{"compound": "Br2 Mo1 Se2", "space_group": "P1̄", "method": "ML-r²SCAN+rVV10", "mean sound speed [km/s]": 1.69}
{"compound": "Mo1 Pd1 Pt1 Rh1", "space_group": "Pmmm", "method": "ML-DFT (r2SCAN)", "mean sound speed [km/s]": 3.25}
{"compound": "NiPtCu", "space_group": "Imm2", "method": "ML-DFT (r2SCAN)", "mean sound speed [km/s]": 2.60}
{"compound": "O6 Sb1 Sc1 V1", "space_group": "C2/c", "method": "ML-r²SCAN+U", "mean sound speed [km/s]": 4.54}